Estimated by a model fitted to DFT

Q: What does ML-r²SCAN+rVV10 give for the Pt (111)/Ca-terminated CaSnO<sub>3</sub> (010) interface (remark: this method failed a lab check: a work of adhesion's change between two substrates)?
A: The reversible work per unit area to separate the interface into two free surfaces is 1.24 J/m2.

Task: estimate the ML-r²SCAN+rVV10 result for the Ti<sub>3</sub>SiC<sub>2</sub> (0001)/YIr<sub>2</sub> (111) interface.
Answer: work per unit area to separate the interface into two free surfaces 4.75 J/m2

Q: What does ML-r²SCAN+rVV10 give for the HfC (100)/WO<sub>3</sub> (001) interface (remark: this method failed a lab check: work of separation)?
A: The work per unit area to separate the interface into two free surfaces is 1 J/m2.

Task: estimate the ML-r²SCAN+rVV10 result for the Co<sub>2</sub>FeAl (110)/hexagonal YSi<sub>2</sub> (11-20) interface.
Answer: work per unit area to separate the interface into two free surfaces 2.99 J/m2